README: all listed values are machine-learned estimates of what the stated method would give and should not be cited as calculations or measurements. Some random noise has been added.

Question: For SiGe (F-43m) with vanadium at an interstitial site sitting right next to Ru at a site normally held by Ge, what is the pair dissociation energy (energy needed to split the neutral pair into isolated neutral defects) in surrogate HSE06? Answer: 1.69 eV.
According to surrogate HSE06, the defect binding energy (pair and separate parts all uncharged, positive means bound) for an extra Na atom between lattice sites and Fe at a site normally held by W in adjacent positions in the bulk 2H-WS2 lattice equals 1.2 eV.
The surrogate r2SCAN number for the segregation energy per dopant atom of one B atom in place of a host Si atom at the interface of Ca on Si(111) (remark: an idealized interface) is about -0.2 eV.
The surrogate r2SCAN+rVV10 value of the relaxed separation energy per unit area for the interface between Co(0001) and rock salt-type TiN(110) containing N at 7.9 atoms per nm² (remark: this method has passed no lab check, and failed one on pairs that react) is 2.3 J/m2.
For the neutral binding energy (referenced to the two isolated neutral defects, positive if pairing is favoured) for the Co-on-Ge substitution and the Co interstitial on neighbouring sites in SiGe, the surrogate HSE06 value is 1.72 eV.
The surrogate HSE06 number for the complex binding energy (sum of the two neutral formation energies minus that of the neutral pair) of Y substituting for Si adjacent to one Pd atom in place of a host Si atom in SiGe (F-43m) is about 1.31 eV.
For reference, the surrogate HSE06 neutral-pair binding energy (positive when the pair is more stable than its separate neutral parts) for substitutional C on the Cu site with a single Li interstitial as its nearest neighbour in Cu2O is about 1.6 eV.
[surrogate HSE06] The pair binding strength (energy by which the neutral pair lies below its separate neutral constituents) for vanadium occupying one Si site adjacent to Br substituting for N in Si3N4 is 2.84 eV.
System: a single vanadium atom replacing Si next to one Nb atom in place of a host Ge atom in SiGe; functional: surrogate HSE06; neutral-state binding energy: 1.41 eV.
